Estimates, from a fitted model

Table. ML-estimated shear wave velocity [km/s].
Cu₃Pt₃C₂Se₃O₇: 1.81
Y₂CrHBr₂O₄: 2.51
BaCdCu: 1.49
Mg₂Si₂Sb₃As: 2.38
Ti₂AlNi: 3.43
Y₀.₉Cr₀.₁F₃: 3.06
Ag2Te0.99Se0.01: 1.29
AgYS₂: 2.13